# Approximate values from a learned model for possibly hypothetical materials (not calculations)

formula & space group & system & theory & remark & result \\
\hline
cubic Al3GaCu3 & Ia-3d & - & ML-r²SCAN & - & shear modulus 55 GPa \\
tetragonal Ga4Cu4Sr & I4/m & - & ML-r²SCAN & - & shear modulus 38.1 GPa \\
Si0.43Sr0.38Al0.19O1.52 glass & - & - & ML-r2SCAN with HSE06's shift & a learned potential made the glass; this method failed a lab check & predicted Tauc gap 6.00 eV \\
tetragonal Mg2KRb2Cl7 & I4/mmm & - & ML-r2SCAN+rVV10 & - & hole mass 3.7 m_e \\
cubic OsAlCa2O6 & Fm-3m & - & ML-r²SCAN & - & mean electron effective mass 1.02 m_e \\
Pm-3m LaZn(110) on I4/mmm Ba2SnO4(001), fit 2 & - & - & ML-r2SCAN+rVV10 with HSE06 band edges & this method failed a lab check & electron barrier 0.33 eV \\
cubic Al8SbAs7 & F-43m & diffusion of interstitial Al, ion charge: 3, path: the easiest & ML-HSE06 on a learned potential's paths & - & migration barrier 1.11 eV \\
monoclinic MgC4SeNH7Cl(010) surface & C2/m & from the bulk band edges & ML-HSE & - & ionization energy 6.38 eV \\